orthorhombic InGeSe(100) slab (space group Pca2$_1$, orthorhombic), from the bulk band edges / ML-r²SCAN / ionization potential: 5.2 eV
rhombohedral Bi$_6$SnSe$_{10}$ (space group R-3m, rhombohedral) / ML-r²SCAN+rVV10 / hole mass: 0.5 m_e